Machine-learning estimates, not calculations

| Compound | Method | Remark | Work of separation [J/m²] |
|---|---|---|---|
| Fm-3m calcium(111)/I4_1/amd hafnium silicate (100) interface | ML-predicted r²SCAN+rVV10 | this method failed a lab check: work of separation | 1.41 |
| Fm-3m ZrC(100) on Pm-3m RbCaF3(100) | ML-predicted r²SCAN+rVV10 | this method failed a lab check: work of separation | 0.67 |
| Pnma iridium monosilicide (011)/P4_2/mnm magnesium fluoride (101) interface | ML-predicted r²SCAN+rVV10 | this method failed a lab check: work of separation | 0.62 |
| Pnnm PtGe2(010) on I-42d AgAlTe2(101) | ML-predicted r²SCAN+rVV10 | this method failed a lab check: work of separation | 0.97 |
| Pm-3m ScPt(111)/R-3m bismuth selenide (0001) interface | ML-predicted r²SCAN+rVV10 | this method failed a lab check: work of separation | 1.75 |
| Im-3m Cs(100) on Fd-3m LaPt2(100) | ML-predicted r²SCAN+rVV10 | - | 1.01 |
| Pnma dinickel silicide (100)/R-3c nickel carbide (11-23) interface | ML-predicted r²SCAN+rVV10 | - | 3.9 |
| P6/mmm LaGa2(0001) on Fm-3m ZrO2(111) | ML-predicted r²SCAN+rVV10 | this method failed a lab check: work of separation | 1.35 |
| cerium(111)/magnesium tungstate (010) | ML-predicted r²SCAN+rVV10 | this method failed a lab check: a work of adhesion's change between two substrates | 1.68 |
| Pmmn Cu3Al(100)/Fddd RuAl2(001) interface | ML-predicted r²SCAN+rVV10 | this method failed a lab check: work of separation | 3.65 |
| Imm2 SrSi6N8(100)/Pnma SrCaSi(100) interface | ML-predicted r²SCAN+rVV10 | - | 2.03 |
| Pm-3m BaNbO3(100)/Fm-3m Co2FeAl(100) interface | ML-predicted r²SCAN+rVV10 | - | 3.98 |
| C2/m TiO(20-1) on Pm-3m YAg(110) | ML-predicted r²SCAN+rVV10 | - | 1.86 |
| Pnma BiF3(100) on Fdd2 Ag2O3(110) | ML-predicted r²SCAN+rVV10 | - | 0.81 |
| R-3m Pt2Te3(0001)/Pmmn ruthenium diboride (110) interface | ML-predicted r²SCAN+rVV10 | - | 1.12 |
| F-43m ScPdSb(110)/F-43m DyNiSb(110) interface | ML-predicted r²SCAN+rVV10 | - | 2.76 |